Machine-learning estimates, not calculations

m-hafnium(IV) oxide, substitutional Se on the O site adjacent to the O self-interstitial
functional: ML-estimated DFT-HSE06
E_bind for Se_O⁰ + O_i⁰ -> (Se_O-O_i)⁰ (isolated defects minus complex): 1.67 eV